Surrogate-model predictions

{"formula": "hexagonal Sc₅Ge₃(0001)/rhombohedral thallium antimony telluride (01-12) stack", "xc": "ML-estimated r2SCAN+rVV10", "remark": "this method failed a lab check: work of separation", "work of separation [J m-2]": 1.85}
{"formula": "magnesium silicon nitride (100)/aluminum(111) interface", "xc": "ML-estimated r2SCAN+rVV10", "remark": "this method failed its lab check", "work of separation [J m-2]": 1.87}
{"formula": "C2/m Hf2Te(100) on I4/mcm CoSn2(101)", "xc": "ML-estimated r2SCAN+rVV10", "work of separation [J m-2]": 1.5}
{"formula": "Pm-3m SrTl(111) on P-62m Pt2Ge(11-21)", "xc": "ML-estimated r2SCAN+rVV10", "work of separation [J m-2]": 2.15}
{"formula": "P63/mmc Ru(10-10) on Cmce Ga(001)", "xc": "ML-estimated r2SCAN+rVV10", "work of separation [J m-2]": 3.73}
{"formula": "I4/mmm ZrH2(101) on R-3m Ti5Al2C3(0001)", "xc": "ML-estimated r2SCAN+rVV10", "work of separation [J m-2]": 3.03}
{"formula": "hexagonal pentatitanium trisilicide (10-10)/tetragonal bismuth oxyfluoride (001) stack", "xc": "ML-estimated r2SCAN+rVV10", "remark": "this method failed a lab check: work of separation", "work of separation [J m-2]": 2.54}
{"formula": "rock-salt lithium hydride (100)/tetragonal praseodymium oxychloride (001) stack", "xc": "ML-estimated r2SCAN+rVV10", "work of separation [J m-2]": 0.24}
{"formula": "Fm-3m Pt(100) on Fd-3m LaRu2(111)", "xc": "ML-estimated r2SCAN+rVV10", "work of separation [J m-2]": 4.01}
{"formula": "hexagonal rhenium(10-11)/titanium dioxide (101) [I4₁/amd] stack", "xc": "ML-estimated r2SCAN+rVV10", "remark": "this method failed a lab check: work of separation", "work of separation [J m-2]": 2.09}
{"formula": "tetragonal copper dialuminide (110)/hexagonal YGa₂(0001) stack", "xc": "ML-estimated r2SCAN+rVV10", "work of separation [J m-2]": 2.48}
{"formula": "cubic ruthenium aluminide (110)/cubic cobalt monosilicide (111) stack", "xc": "ML-estimated r2SCAN+rVV10", "work of separation [J m-2]": 4.2}
{"formula": "yttrium disilicate (111)/copper(111) interface", "xc": "ML-estimated r2SCAN+rVV10", "remark": "this method failed a lab check: a work of adhesion's change between two substrates", "work of separation [J m-2]": 0.79}
{"formula": "monoclinic molybdenum dioxide (10-1)/hexagonal La₁₀Si₈O₃(10-10) stack", "xc": "ML-estimated r2SCAN+rVV10", "work of separation [J m-2]": 2.14}
{"formula": "β′-TaRu(101)/chalcopyrite silver gallium telluride (110) stack", "xc": "ML-estimated r2SCAN+rVV10", "remark": "this method failed a lab check: work of separation", "work of separation [J m-2]": 2.08}
{"formula": "I4/mmm MoSi2(001) on P63/mcm Sc5Si3(0001)", "xc": "ML-estimated r2SCAN+rVV10", "work of separation [J m-2]": 3.23}
{"formula": "Fm-3m ZrN(100) on I4/mcm Co2B(101)", "xc": "ML-estimated r2SCAN+rVV10", "work of separation [J m-2]": 3.25}
{"formula": "cubic sodium bromide (110)/cubic indium antimonide (110) stack", "xc": "ML-estimated r2SCAN+rVV10", "work of separation [J m-2]": 0.19}
{"formula": "Pm-3m Sc3InN(110) on P63/mcm Y5Ge3(10-10)", "xc": "ML-estimated r2SCAN+rVV10", "work of separation [J m-2]": 2.09}
{"formula": "CuPd(110) on HfSi(210) (FeB structure)", "xc": "ML-estimated r2SCAN+rVV10", "remark": "this method has passed no lab check, and failed one on pairs that react", "work of separation [J m-2]": 3.64}
{"formula": "fluorite-type PtIn₂(111)/cementite-type Cr₃C(010) stack", "xc": "ML-estimated r2SCAN+rVV10", "work of separation [J m-2]": 3.31}
{"formula": "antifluorite sodium telluride (110)/rhombohedral gallium oxide (01-12) stack", "xc": "ML-estimated r2SCAN+rVV10", "work of separation [J m-2]": 0.66}
{"formula": "dinickel silicide (210)/copper(001) interface", "xc": "ML-estimated r2SCAN+rVV10", "remark": "this method has passed no lab check, and failed one on pairs that react", "work of separation [J m-2]": 3.36}
{"formula": "dimolybdenum nitride (100)/Cu₃Au(111) interface", "xc": "ML-estimated r2SCAN+rVV10", "remark": "this method has passed no lab check, and failed one on pairs that react", "work of separation [J m-2]": 2.94}
{"formula": "cubic niobium-germanium(111)/bcc potassium(110) stack", "xc": "ML-estimated r2SCAN+rVV10", "work of separation [J m-2]": 0.86}
{"formula": "cubic MgAg(110)/tetragonal Ti₅Si₄(101) stack", "xc": "ML-estimated r2SCAN+rVV10", "work of separation [J m-2]": 2.25}
{"formula": "orthorhombic ruthenium diboride (001)/orthorhombic barium carbonate (100) stack", "xc": "ML-estimated r2SCAN+rVV10", "remark": "this method failed a lab check: work of separation", "work of separation [J m-2]": 0.97}
{"formula": "tetragonal HfSiS(001)/NaTl-type LiGa(100) stack", "xc": "ML-estimated r2SCAN+rVV10", "work of separation [J m-2]": 0.53}
{"formula": "Fm-3m Mg2Si(110) on P42/mnm MgH2(110)", "xc": "ML-estimated r2SCAN+rVV10", "work of separation [J m-2]": 1.09}
{"formula": "tetragonal SrGa₄(103)/cubic ruthenium aluminide (110) stack", "xc": "ML-estimated r2SCAN+rVV10", "work of separation [J m-2]": 2.76}
{"formula": "zinc-blende zinc telluride (110)/α-Mg₃Sb₂(10-11) stack", "xc": "ML-estimated r2SCAN+rVV10", "work of separation [J m-2]": 0.34}
{"formula": "Fm-3m HfN(100) on Pnma SrSnO3(001)", "xc": "ML-estimated r2SCAN+rVV10", "remark": "this method failed a lab check: work of separation", "work of separation [J m-2]": 3.27}